Sc(0001) on NbO(110) (niobium monoxide structure)
functional: ML-r²SCAN+rVV10
remark: this method failed a lab check
reversible work per unit area to separate the interface into two free surfaces: 3.72 J/m^2